The following values are all machine-learning estimates of the named functional's results, rather than calculations or measurements. Some random noise has been added.

ML-predicted HSE06 puts the neutral-interstitial binding energy for the vacancy-dopant cluster S2V in Ge with Mn at an interstitial site attached at about 3.1 eV.
According to ML-predicted HSE06, the neutral-pair binding energy (positive when the pair is more stable than its separate neutral parts) for the nearest-neighbour pair of the In-on-Ge substitution and Au substituting for Ge in Ge (Fd-3m) equals 0.21 eV.
For a system consisting of Hf occupying one Si site and a single Zr interstitial in adjacent positions in the SiGe, ordered as zinc blende (the real alloy is random) lattice, the ML-predicted HSE06 pair dissociation energy (energy needed to split the neutral pair into isolated neutral defects) is about 1.6 eV.
The ML-predicted HSE06 functional places the binding energy for the vanadium-on-Si substitution and F at a site normally held by Si on neighbouring sites in Si (remark: all defects neutral) at 2.67 eV.
Turning to one Au atom in an interstitial position immediately neighbouring one Pt atom in an interstitial position in SiGe, ordered as zinc blende (the real alloy is random), the ML-predicted HSE06 binding energy (energy released when two neutral defects form a neutral pair) amounts to 1.4 eV.
The ML-predicted HSE06 result for the neutral-interstitial binding energy of the Co interstitial added to a vacancy with one C on neighbouring lattice sites in Si is 4.4 eV.
The binding energy (separated minus paired, all defects neutral) for the As-on-Si substitution immediately neighbouring a single Ge vacancy in SiGe, according to ML-predicted HSE06, is 1.6 eV.
As for germanium with Cr at an interstitial site sitting right next to a single F interstitial (remark: all defects neutral), the defect-defect binding energy with ML-predicted HSE06 comes out at 1.24 eV.
Using ML-predicted HSE06, we find that the neutral binding energy (referenced to the two isolated neutral defects, positive if pairing is favoured) for the W_Si substitutional defect and one W atom in an interstitial position in adjacent positions in the SiGe, ordered as zinc blende (the real alloy is random) lattice is 2.28 eV.
With exchange and correlation described by ML-predicted HSE06, the attachment energy (one extra neutral interstitial joining a neutral cluster, positive if bound) for an extra O atom between lattice sites trapped by the In2V cluster in Ge is 2.1 eV.
